Surrogate-model predictions

* P41212 Ti5Si4(100) on Pnma Pt2Ge3(100): ML-r²SCAN+rVV10 ideal work of separation (W_sep) 3.53 J/m²
* TiSe2(0001)/CoSn2(110): ML-r²SCAN+rVV10 ideal work of separation (W_sep) 0.56 J/m²
* Mo3Ge(100)/Sc2O3(100): ML-r²SCAN+rVV10 (remark: this method failed a lab check: work of separation) ideal work of separation (W_sep) 1.9 J/m²
* P4/mmm MnPd(001) on Pm-3m Pd3Sn(111): ML-r²SCAN+rVV10 ideal work of separation (W_sep) 3.11 J/m²
* Fe(110)/cubic CdSe(100): ML-r²SCAN+rVV10 (remark: this method failed a lab check: work of separation) ideal work of separation (W_sep) 1.91 J/m²
* ZrTe3(001)/SrS(100): ML-r²SCAN+rVV10 (remark: this method failed a lab check: work of separation) ideal work of separation (W_sep) 0.34 J/m²
* NdCd(110)/Rb2Se3(010): ML-r²SCAN+rVV10 (remark: this method failed a lab check: work of separation) ideal work of separation (W_sep) 1.31 J/m²
* NiAs(10-10)/AlB2(0001): ML-r²SCAN+rVV10 ideal work of separation (W_sep) 1.82 J/m²
* HfH2(112)/Ir2P(111): ML-r²SCAN+rVV10 ideal work of separation (W_sep) 3.35 J/m²
* ZrS3(001)/PtAs2(110): ML-r²SCAN+rVV10 ideal work of separation (W_sep) 0.44 J/m²
* AlN(0001)B/SiC(111)B (F-43m): ML-r²SCAN+rVV10 ideal work of separation (W_sep) 3.9 J/m²
* Mg(10-10)/cubic CdSe(110): ML-r²SCAN+rVV10 (remark: this method failed a lab check: work of separation) ideal work of separation (W_sep) 0.92 J/m²